Estimates from a network trained on simulations for materials that may not exist.

Within ML-r2SCAN+rVV10, against HSE06's band edges, a Cl atom occupying a S lattice site (Cl_S) in Sb3AsS6 [#26] is found to have a deepest defect level measured from the nearest band edge of 0.31 eV.